{"compound": "Pb19Se3O13", "space_group": "I4/m", "system": "(100) surface", "method": "ML-r2SCAN", "meta-GGA (r2SCAN) adsorption energy for *H [eV]": 0.21}
{"compound": "Hg0.125Zn0.375Cd0.5S0.4375Se0.5625/Si0.25Ge0.75 on InP(001)", "method": "ML-HSE06 + spin-orbit coupling", "remark": "this method failed a lab check", "conduction band discontinuity ΔEc (positive if higher in Si0.25Ge0.75) [eV]": 0.18}
{"compound": "CaPdNiF6", "space_group": "P-31c, no. 163", "method": "ML-r²SCAN+U", "remark": "without LO-TO splitting", "top zone-centre optical mode [cm⁻¹]": 490}
{"compound": "SbO(VO4)", "space_group": "C2/c, no. 15", "method": "ML-r2SCAN", "remark": "without LO-TO splitting", "top zone-centre optical mode [cm⁻¹]": 1003}
{"compound": "BaSe(100) on 4H SiC(11-20)", "method": "ML-r²SCAN+rVV10 with HSE06 band edges", "valence band discontinuity ΔEv (positive if higher in BaSe) [eV]": -0.30}
{"compound": "amorphous S56La42Ti2 oxynitride with 10% N", "method": "ML-r2SCAN", "remark": "a learned potential made the glass", "predicted electronic gap counting tail states [eV]": 3.33}
{"compound": "Li2LaPuO2Se2", "space_group": "P4mm, no. 99", "method": "ML-r2SCAN", "remark": "without LO-TO splitting", "top zone-centre optical mode [cm⁻¹]": 500}
{"compound": "BaPdSnBi", "space_group": "Cmcm, no. 63", "method": "ML-PBEsol", "B0 [GPa]": 58}